Surrogate-model predictions for materials that may not exist:

Compound; Symmetry; Functional; Remark; Result
Ag1 Al1 Si1 Te4; I-4; ML-r2SCAN meta-GGA; -; clamped-ion dielectric permittivity ε(∞) 8.4
Ir(001) on Mo2C(101) (ζ-Fe2N structure); -; ML-r²SCAN+rVV10; this method failed a lab check; ideal work of separation 5.03 J/m²
Fe(100)/ML Bi2Te3; -; ML-r²SCAN+rVV10 with HSE06 band edges; this method failed a lab check; n-SBH -0.68 eV
Co(0001) on YOF(0001) (rhombohedral oxyfluoride structure); -; ML-r²SCAN+rVV10; this method failed a lab check; ideal work of separation 0.50 J/m²